formula	space group	theory	result
Al$_{4}$O$_{18}$Si$_{5}$Sn$_{2}$	Cccm, #66	ML-HSE06	electronic permittivity 2.7
UTeMo$_2$O$_8$	P$\bar{1}$	ML-r²SCAN	electronic permittivity by r2SCAN 6.1
SrPtO3	Pnma	ML-r²SCAN	electronic permittivity by r2SCAN 10
La$_{2}$O$_{7}$Si$_{2}$	P-1, #2	ML-r²SCAN	electronic permittivity by r2SCAN 3.4
RaSr2(O2)3	P-1	ML-HSE06	electronic permittivity 3.1
C17H14S	P-1	ML-r²SCAN	electronic permittivity by r2SCAN 3.3
Ga$_{2}$O$_{5}$Pd	P-3, #147	ML-r²SCAN	electronic permittivity 5.9
GaO$_{4}$P	P2$_{1}$, #4	ML-HSE06	electronic permittivity 2.3
Cd3S2Cl2	I213	ML-r²SCAN and r²SCAN+rVV10	electronic permittivity 4.5
CrIn$_{3}$O$_{6}$	R-3, #148	ML-HSE06	electronic permittivity 4.2
H$_{2}$O$_{6}$TeZr	R3, #146	ML-r²SCAN	electronic permittivity by r2SCAN 3.8
ErSi2Ag6I3O16	P-1	ML-HSE06	electronic permittivity 4.0